Machine-learning estimates, not calculations

formula & space group & case & theory & remark & result \\
\hline
zinc-blende AlAs & F-43m & Al_As-W_Al pair & ML-HSE06 & - & binding energy (positive if they attract) (Al_As(0) + W_Al(+2) → Al_As–W_Al(+2)) 1.57 eV \\
diamond cubic Si & Fd-3m & Sb_Si-Co_i complex & ML-estimated HSE06 & - & binding energy (positive if they attract) (Sb_Si(+1) + Co_i(+1) → Sb_Si–Co_i(+2)) -0.46 eV \\
In2O3 & - & interstitial Mn atom in the +4 charge state, bixbyite & estimated r2SCAN & - & hopping barrier for long-range diffusion 1.3 eV \\
SiC & - & I_Si with a neighbouring V_Si in charge state +3, 3C & ML-r2SCAN & - & migration barrier 6.22 eV \\
bixbyite Y2O3 & - & Nb_Y-C_i complex & ML-estimated HSE06 & - & binding energy (positive if they attract) (Fermi level at the conduction band's bottom) 0.94 eV \\
SiGe, ordered as zinc blende (the real alloy is random) & - & Sn on Ge's site next to a vacancy of Ge & surrogate HSE06 & - & binding energy (positive if they attract) (between neutral defects) 0.46 eV \\
rutile TiO2 & P42/mnm & 1NN complex of the Li_i defect with Al substituting for Ti & ML-HSE06 & - & binding energy of the neutral pair 3.2 eV \\
α-Al2O3 & R-3c & complex of In on the Al site and a Cu atom at an interstitial site & surrogate HSE06 & shallow levels aren't counted & +3/+2 level, VBM-referenced 0.78 eV \\
monoclinic HfO2 & - & one Ag atom in place of a host Hf atom as a nearest neighbour of a single Ca atom replacing Hf & estimated HSE06 & - & energy gain upon Ag_Hf(-1) + Ca_Hf(-2) → Ag_Hf–Ca_Hf(-3) 0.29 eV \\
zincite (ZnO) & - & complex of cadmium on the zinc site and chlorine replacing an oxygen atom & ML-predicted HSE06 & - & binding energy (positive if they attract) (between neutral defects) 0.01 eV \\
rutile GeO2 & - & Cl interstitial beside C substituting for Ge & ML-estimated HSE06 & shallow levels aren't counted & position of the +1/-1 level above the VBM 2.99 eV \\
Pt & Fm-3m & P migration by the vacancy mechanism, fcc, on Pt's site, paired with a vacancy of Pt & ML-estimated r2SCAN & - & migration barrier 0.69 eV \\
zinc-blende GaAs & - & complex of La substituting for Ga and Sr at a Ga site & ML-estimated HSE06 & - & binding energy in the neutral charge state 0.13 eV \\
zinc-blende GaP & F-43m & substitutional Li on the Ga sublattice next to a Mg atom occupying a Ga site & surrogate HSE06 & - & binding energy (positive if they attract) (Fermi level at the valence band's top) 0.39 eV \\
CaF2 & - & Ni(Ca) diffusing via V(Ca) carrying total charge 0, fluorite-type & surrogate r2SCAN & - & energy barrier for diffusion (excluding formation) 2.31 eV \\
LiTaO3 & R3c & interstitial N with charge +1, rhombohedral & ML-estimated HSE06 & - & migration barrier 1.41 eV \\
InGaZnO4 & P2/m & nearest-neighbor pair of silicon in place of one gallium atom and a Fe_In substitution, an ordered alloy & estimated HSE06 & - & binding energy of the +2 complex -0.23 eV \\
cubic diamond (C) & - & F_i interstitial beside S at a C site & ML-HSE06 & - & binding energy (Fermi level at the conduction band's bottom) 0.94 eV \\
2H-MoS2 & P63/mmc & nearest-neighbor pair of an extra, interstitial chromium atom and scandium substituting for molybdenum & ML-HSE06 & - & binding energy (positive if they attract) (Sc_Mo(-2) + Cr_i(+2) → Sc_Mo–Cr_i(0)) 2.09 eV \\
rhombohedral YOF & - & Bi in interstitial configuration carrying total charge -1 & ML-predicted HSE06 & - & hopping barrier for long-range diffusion 1.34 eV \\
BAs & F-43m & Na on the B site paired with a B vacancy carrying total charge -1, zinc-blende & estimated r2SCAN & - & migration barrier 3.77 eV \\
SnO2 & P42/mnm & +3 state of mobile interstitial Fe, rutile & ML-predicted r2SCAN & - & rate-limiting migration barrier 0.76 eV \\
α-quartz SiO2 & - & Sn-on-Si substitution paired with Sn at a site normally held by Si at nearest-neighbour distance & estimated HSE06 & - & binding energy of the pair in charge state -2 -0.32 eV \\
bixbyite Sc2O3 & - & complex of C in place of one Sc atom and a Li atom at an interstitial site & surrogate HSE06 & - & charge-conserving binding energy for C_Sc(+2) + Li_i(+1) → C_Sc–Li_i(+3) 0.44 eV \\